ScVO4(110)/YSe(100) was studied in ML-r2SCAN+rVV10 (remark: this method failed a lab check), where its work of separation equals 1.67 J/m2.
Li(110)/SnO2(110) was studied in ML-r2SCAN+rVV10 (remark: this method failed a lab check), where its work of separation equals 3.02 J/m2.
Within ML-r2SCAN+rVV10, ZnSe(110)/AuSn4(001) (remark: this method failed a lab check) is found to have a work of separation of 0.51 J/m2.
RbLaO2(0001)/ScAlO3(100) was studied in ML-r2SCAN+rVV10 (remark: this method failed a lab check), where its work of separation equals 0.26 J/m2.
P-3m1 CaO2H2(0001) on P-3m1 Pd3P2S8(0001) was studied in ML-r2SCAN+rVV10 (remark: this method failed a lab check), where its work of separation equals 0.12 J/m2.
CaAgP(10-10)/PrH2(110) was studied in ML-r2SCAN+rVV10 (remark: this method failed a lab check), where its work of separation equals 1.69 J/m2.
Within ML-r2SCAN+rVV10, MgIn2S4(100)/TaB2(0001) (remark: this method failed a lab check) is found to have a work of separation of 3.11 J/m2.
Pnma SrZnO2(001) on P63/mmc GaSe(0001) was studied in ML-r2SCAN+rVV10 (remark: this method failed a lab check), where its work of separation equals 0.38 J/m2.